Surrogate-model predictions

## Fd-3m Bi2Ru2O7(111) deposited on P63mc ZnS(0001)A
ML-estimated r2SCAN+rVV10 results
remark: this method failed a lab check: work of separation
interface separation energy: 1.3 J m-2

## Fm-3m Fe3Al(100) deposited on P42/m PdS(001)
ML-estimated r2SCAN+rVV10 results
remark: this method failed a lab check: work of separation
interface separation energy: 3.3 J m-2

## Fm-3m SrCl2(111) deposited on R-3 Ba2BiSbO6(01-12)
ML-estimated r2SCAN+rVV10 results
interface separation energy: 0.5 J m-2

## Im-3m Na(110) deposited on P63/mmc C(0001)
ML-estimated r2SCAN+rVV10 results
interface separation energy: 0.4 J m-2

## I41/a ZrGeO4(001) deposited on Immm K2PtS2(001)
ML-estimated r2SCAN+rVV10 results
interface separation energy: 0.6 J m-2

## C2/m Ni3Sn4(100) deposited on Pm-3m VRh3(100)
ML-estimated r2SCAN+rVV10 results
interface separation energy: 3.6 J m-2

## P4/mmm FeNi(001) on Pnma IrGe(101)
ML-estimated r2SCAN+rVV10 results
interface separation energy: 3.8 J m-2

## Pnma Ni2Si(100) deposited on Fm-3m NbC(100)
ML-estimated r2SCAN+rVV10 results
interface separation energy: 3.4 J m-2

## P4/mbm Ta3B2(100) on P63/mmc Zn(10-10)
ML-estimated r2SCAN+rVV10 results
interface separation energy: 3.2 J m-2

## Im-3m W(100) deposited on P-31m Ta2N(10-10)
ML-estimated r2SCAN+rVV10 results
interface separation energy: 4.8 J m-2

## Fm-3m VN(100) deposited on F-43m TaRuSb(100)
ML-estimated r2SCAN+rVV10 results
remark: this method failed a lab check: work of separation
interface separation energy: 1.7 J m-2

## Cmc21 Bi2GeO5(110) on Pnma Cs2S(001)
ML-estimated r2SCAN+rVV10 results
interface separation energy: 1 J m-2

## Cmcm Hf3AlN(001) deposited on Pca21 PtGeSe(010)
ML-estimated r2SCAN+rVV10 results
remark: this method failed a lab check: work of separation
interface separation energy: 2.4 J m-2

## P4/mmm FeNi(100) on Fm-3m NaCl(100)
ML-estimated r2SCAN+rVV10 results
remark: this method failed a lab check: work of separation
interface separation energy: 0.5 J m-2

## Pnma NiGe(001) deposited on Fd-3m ZrMo2(100)
ML-estimated r2SCAN+rVV10 results
interface separation energy: 4.3 J m-2

## Ti(0001) in contact with N-terminated TaN(11−21) (ε-TaN structure)
ML-estimated r2SCAN+rVV10 results
remark: this method has passed no lab check, and failed one on pairs that react
work of interfacial separation per unit area: 5 J m-2

## Im-3m Li(110) deposited on Pm-3m Ba3SnO(100)
ML-estimated r2SCAN+rVV10 results
interface separation energy: 1.1 J m-2

## C2/m CoGe(110) deposited on Im-3m W(100)
ML-estimated r2SCAN+rVV10 results
interface separation energy: 5.1 J m-2

## I4/mcm Ta2B(001) deposited on P6222 NbSi2(0001)
ML-estimated r2SCAN+rVV10 results
interface separation energy: 4.6 J m-2

## Au(001) in contact with PbO(001) (litharge type)
ML-estimated r2SCAN+rVV10 results
remark: this method failed a lab check: a work of adhesion's change between two substrates
work of interfacial separation per unit area: 0.9 J m-2

## I4/mcm Cr5B3(112) deposited on Cmcm SrSn(001)
ML-estimated r2SCAN+rVV10 results
interface separation energy: 2.2 J m-2

## Pnnm CaBr2(010) on F-43m SiGe(110)
ML-estimated r2SCAN+rVV10 results
interface separation energy: 0.6 J m-2

## Pbca PdS2(001) deposited on Pnma NaMgF3(010)
ML-estimated r2SCAN+rVV10 results
interface separation energy: 0.5 J m-2

## P63/mmc Li3P(0001) on R3m MoS2(0001)
ML-estimated r2SCAN+rVV10 results
interface separation energy: 0.4 J m-2

## P63/mmc Os(10-10) deposited on Pm-3m VIr3(111)
ML-estimated r2SCAN+rVV10 results
interface separation energy: 5.7 J m-2

## I41md NbAs(103) on P63mc CdSe(11-20)
ML-estimated r2SCAN+rVV10 results
remark: this method failed a lab check: work of separation
interface separation energy: 0.7 J m-2

## P6222 NbGe2(0001) on P-3m1 SiTe2(10-10)
ML-estimated r2SCAN+rVV10 results
interface separation energy: 1.5 J m-2

## Pm-3m ScPd3(111) on Fm-3m Pt(110)
ML-estimated r2SCAN+rVV10 results
interface separation energy: 3.8 J m-2

## P63/mmc V2AlC(0001) deposited on P63/mcm Zr5Si3(0001)
ML-estimated r2SCAN+rVV10 results
interface separation energy: 4.3 J m-2

## C2/m Pt3Si(11-1) deposited on P6/mmm ZrB2(10-11)
ML-estimated r2SCAN+rVV10 results
interface separation energy: 3.7 J m-2

## P63/mmc Mo2GaC(0001) on Cmcm CaTi2O4(010)
ML-estimated r2SCAN+rVV10 results
interface separation energy: 3.7 J m-2

## P-62m Pd2Si(0001) deposited on P63/mmc Zr2InN(0001)
ML-estimated r2SCAN+rVV10 results
interface separation energy: 4.4 J m-2